Approximate values from a learned model (not first-principles results):

Calculations on Fd-3m ZrW2(100) on Fm-3m SrO(100) with ML-r2SCAN+rVV10 (remark: this method failed a lab check) yield an ideal work of separation of 1.70 J/m^2.
Calculations on Pn-3m Cu2O(111) on P63/mmc Nb2AlC(0001), fit 2 with ML-r2SCAN+rVV10 (remark: this method failed a lab check) yield an ideal work of separation of 4.28 J/m^2.
With ML-r2SCAN+rVV10, we obtain for SrGeTeO6(11-22) (P312) covered by W2C(101) (Pbcn), lattice match 2 (remark: this method failed a lab check) an ideal work of separation of 3.49 J/m^2.
With ML-r2SCAN+rVV10, we obtain for Ibam Ti6Ge5(010) on Fm-3m Ir(100) (remark: this method failed a lab check) an ideal work of separation of 5.27 J/m^2.